Machine-learning estimates, not calculations

Pd diffusing interstitially in orthorhombic yttrium fluoride (doubly positive) was studied in ML-estimated HSE06, where its migration barrier equals 1.87 eV.
Within ML-predicted HSE06, diffusion of the P_O-v_O complex in zircon-type hafnium silicate (singly positive) is found to have a migration barrier of 2.68 eV.
Diffusion of the C_Ga-v_Ga complex in zinc blende gallium antimonide (net charge 0) was studied in surrogate r2SCAN, where its migration barrier equals 2.24 eV.
Cu diffusing interstitially in rhombohedral lithium tantalate (net charge 0) was studied in ML-estimated r2SCAN, where its migration barrier equals 0.71 eV.
Within surrogate HSE06, diffusion of the S_F-v_F complex in fluorite-type calcium fluoride (net charge 0) is found to have a migration barrier of 1.75 eV.
Mn diffusing interstitially in ordered crystalline IGZO (net charge 0) was studied in estimated r2SCAN, where its migration barrier equals 0.38 eV.
Pd diffusing interstitially in β-gallium oxide (doubly positive) was studied in ML-predicted r2SCAN, where its migration barrier equals 0.89 eV.
Within estimated HSE06, diffusion of the As_O-v_O complex in tetragonal tin monoxide (singly positive) is found to have a migration barrier of 1.75 eV.
N diffusing interstitially in zinc blende cadmium telluride (singly positive) was studied in ML-predicted r2SCAN, where its migration barrier equals 0.8 eV.
Vanadium diffusing interstitially in 4H-silicon carbide (triply positive) was studied in ML-predicted r2SCAN, where its migration barrier equals 2.86 eV.
Pd diffusing interstitially in garnet YAG (net charge 0) was studied in ML-predicted HSE06, where its migration barrier equals 0.57 eV.
Ge migration by the interstitial mechanism in BAs (space group F-43m) (zinc-blende, charge 0) was studied in ML-predicted r2SCAN, where its migration barrier equals 1.38 eV.